{"formula": "FeTi", "sg": "P6_3/mmc, no. 194", "case": "(Fe_Ti + Ti_Fe) defect complex, charge: 0", "xc": "ML-r2SCAN meta-GGA", "ΔE for site exchange of a nearby atom pair [eV]": 1.36}
{"formula": "3C-SiC (110)–MoIr interface", "xc": "ML-r²SCAN with HSE06 band edges", "remark": "this method failed a lab check", "electron injection barrier [eV]": 0.69}
{"formula": "Mg2SrN2", "sg": "P-3m1, no. 164", "case": "S_N", "xc": "ML-r²SCAN with HSE06 band edges", "remark": "further charges may be stable", "(+/0) defect level above the top of the valence band [eV]": 2.96}
{"formula": "a-SiO2/a-HfO2 interface with GeO_x interlayer (Ge dose 10.9×10¹⁴ cm⁻²)", "xc": "ML-r2SCAN meta-GGA", "remark": "a learned potential made the glass; this method failed a lab check; the HfO2 is largely crystalline", "ΔVt [V]": -0.060}
{"formula": "In0.625Al0.1875Ga0.1875P–In0.3125Al0.25Ga0.4375As0.25P0.75 heterointerface on GaAs(001)", "xc": "ML-HSE06 + SOC", "remark": "this method failed a lab check", "conduction band discontinuity ΔEc (positive if higher in the second layer) [eV]": 0.11}
{"formula": "Ru2LaGe2", "sg": "I4/mmm, no. 139", "case": "(Ge_Ru + Ru_Ge) defect complex, charge: 0", "xc": "ML-r2SCAN meta-GGA", "ΔE for site exchange of a nearby atom pair [eV]": 3.46}
{"formula": "K0.5Ag0.5Nb0.75Sb0.25O3–BaxCa1−xTiO3 (x = 0.5) heterointerface on PrScO3(001)", "xc": "an ML model of a dielectric-dependent hybrid + SOC", "remark": "this method failed a lab check", "conduction band discontinuity ΔEc (positive if higher in the second layer) [eV]": 0.42}
{"formula": "amorphous SiO2/HfO2 stack with an oxide layer whose cations are 75% barium and 25% molybdenum", "xc": "ML-r2SCAN meta-GGA", "remark": "a learned potential made the glass; this method failed a lab check; the HfO2 is largely crystalline", "ΔVt [V]": -1.148}
{"formula": "(101)-oriented GaHfSi surface", "sg": "Pnma, no. 62", "xc": "ML-r2SCAN meta-GGA", "specific surface energy [J/m2]": 1.28}
{"formula": "rosiaite-type PbSb2O6 (11-20) with a cubic ZrMo2 (111) overlayer", "xc": "ML-r²SCAN+rVV10 with HSE06 band edges", "remark": "this method failed a lab check", "electron injection barrier [eV]": 0.44}
{"formula": "Sb2CuBiTe4", "sg": "I-4", "xc": "ML-r²SCAN+rVV10", "plasma frequency ωp [eV]": 1.02}
{"formula": "C13H11Ir3O2Se", "sg": "P-1, no. 2", "xc": "ML-r²SCAN+rVV10", "hole mass [m₀]": 6.1}
{"formula": "(501)-oriented InMgCuTe3 surface", "sg": "C222_1, no. 20", "xc": "ML-r2SCAN meta-GGA", "ionization potential (IP) [eV]": 5.12}
{"formula": "(001)-oriented SbAsO3 surface", "sg": "Pnma, no. 62", "case": "from the bulk band edges", "xc": "ML-HSE06 hybrid DFT", "ionization potential (IP) [eV]": 6.13}
{"formula": "BaSb4Sn4Se", "sg": "P4mm", "xc": "ML-r²SCAN+rVV10", "formation energy [eV/atom]": -0.37}
{"formula": "a-Bi2O3-ZrO2 (49.3 mol% Bi2O3, balance ZrO2)", "xc": "ML-r2SCAN meta-GGA", "remark": "a learned potential made the glass", "static dielectric constant": 25.4}
{"formula": "amorphous SiO2/HfO2 stack with an oxide layer whose cations are 50% mercury and 50% molybdenum", "xc": "ML-r2SCAN meta-GGA", "remark": "a learned potential made the glass; this method failed a lab check; the HfO2 is largely crystalline", "ΔVt [V]": -0.660}
{"formula": "AlGaN2 (000-1)–MoPt2Si3 interface", "xc": "ML-r²SCAN with HSE06 band edges", "remark": "this method failed a lab check", "electron injection barrier [eV]": 1.56}
{"formula": "Ga2Te2S14Br2Cl5", "sg": "C2/m", "xc": "ML-HSE06 hybrid DFT", "electronic part of the relative permittivity (εel)": 4.87}
{"formula": "NiCu2SiO5", "sg": "C2/c, no. 15", "xc": "ML-r²SCAN+U", "electron band mass [m₀]": 11.4}
{"formula": "a-SiO2-Al2O3-La2O3-Y2O3 (20.7 mol% Al2O3, 20.7 mol% La2O3 and 6.7 mol% Y2O3, balance SiO2)", "xc": "an ML model of a learned potential", "mass per unit volume [g cm⁻³]": 4.02}
{"formula": "K2Te (potassium telluride)", "sg": "Fm-3m, no. 225", "case": "Ba_K", "xc": "ML-HSE06 hybrid DFT", "remark": "further charges may be stable", "(+/0) defect level above the top of the valence band [eV]": 2.88}
{"formula": "(100)-oriented Fe6HoGe6 surface", "sg": "Cmcm, no. 63", "xc": "ML-r2SCAN meta-GGA", "chlorine adsorption energy calculated with the r²SCAN functional [eV]": -2.08}
{"formula": "Bi4Ta3Rb3Br6O9F6", "sg": "P-1, no. 2", "xc": "ML-r²SCAN+rVV10", "electron band mass [m₀]": 1.41}
{"formula": "IrSn3Se8", "sg": "C2/m, no. 12", "xc": "ML-r²SCAN+rVV10", "predicted energy gap [eV]": 0.00}
{"formula": "(0001)-oriented Hf2YB6 surface", "sg": "P6/mmm, no. 191", "xc": "an ML model of the study of adsorption in HSE06+D4 (starting from r²SCAN's structures)", "H* adsorption energy ΔE_ads (hybrid DFT, HSE06+D4) [eV]": -1.32}
{"formula": "TiRh6Zn5", "sg": "Cmmm", "xc": "ML-HSE06 hybrid DFT", "predicted energy gap [eV]": 0.00}
{"formula": "a-Ga19Ge22S44Si15", "xc": "an ML model of a learned potential", "mass per unit volume [g cm⁻³]": 3.18}
{"formula": "C7H6O4S", "sg": "I4/mmm, no. 139", "xc": "ML-r²SCAN, with HSE06's ε∞", "static dielectric constant ε0": 3.82}
{"formula": "SrLaMgTaO6", "sg": "Pc", "case": "N on O's site", "xc": "ML-r²SCAN with HSE06 band edges", "remark": "further charges may be stable", "(0/-) defect level above the top of the valence band [eV]": 2.03}
{"formula": "Rb3Ta3O12B2", "sg": "P-62m, no. 189", "case": "neutral V_O, O-rich growth conditions", "xc": "ML-r²SCAN+U", "E_form [eV]": 5.42}
{"formula": "BaMg2ZnCdSe5", "sg": "P1", "case": "Zn vacancy", "xc": "ML-HSE06 hybrid DFT", "remark": "further charges may be stable", "(0/-) defect level above the top of the valence band [eV]": 1.00}